# ML estimates for real and hypothetical materials (not simulated directly)

At the ML-r²SCAN+U level, strontium chromite (SrCrO3) (R3m) shows an estimated bandgap energy of 0.4 eV.